Machine-learning estimates, not calculations

Within ML-predicted r²SCAN+rVV10, the La2BiO2(103) [I4/mmm]/ZrRh3(110) [Pm-3m] interface is found to have an ideal work of separation (W_sep) of 2.17 J m-2.
the CdTe(111)B [F-43m]/CaCd2As2(0001) [P-3m1] interface was studied in ML-predicted r²SCAN+rVV10, where its ideal work of separation (W_sep) equals 0.56 J m-2.
Within ML-predicted r²SCAN+rVV10, Pm-3m HoHg(100) on P-421c Pd4Se(001) is found to have an ideal work of separation (W_sep) of 4.35 J m-2.
Within ML-predicted r²SCAN+rVV10, Fddd TiSi2(010) on P42/mnm MnF2(100) (remark: this method failed a lab check: work of separation) is found to have an ideal work of separation (W_sep) of 0.88 J m-2.